ML estimates for materials that may not exist (not first-principles results):

ML-r2SCAN with HSE06 band edges run on HfN in contact with AlGaN₂(0001̄) (remark: this method failed a lab check) finished: electron injection barrier = 1.91 eV
ML-r2SCAN+rVV10 run on Fr2CsPS4 (P-1) (remark: without LO-TO splitting) finished: highest-frequency Γ mode without LO–TO splitting = 553 cm^-1
ML-HSE06 on a learned potential's paths run on Ho₄Zr₃O₁₂ (P1̄), holmium diffusion via vacancies, ion charge: 2, path: the easiest finished: migration barrier = 2.83 eV
ML-r2SCAN run on Ba₃OsO₅ (Cmcm) finished: valence-band hole effective mass = 4.5 m_0
ML-r2SCAN+rVV10 run on K₂NaGa₃Se₆ (P6₃/mmc) finished: B0 = 32.8 GPa
ML-r2SCAN+rVV10 with HSE06 band edges run on Mo(110) on Mg-terminated KMgF₃(001) finished: electron injection barrier = 4.05 eV
ML-r2SCAN run on YCuO₂ (P6₃/mmc), at T = 300 K finished: isotope-pure lattice thermal conductivity (LTC) = 22.7 W/mK
ML-r2SCAN+rVV10 run on Sn₂IrO₆ (I4/m) finished: CBM effective mass = 5.3 m_0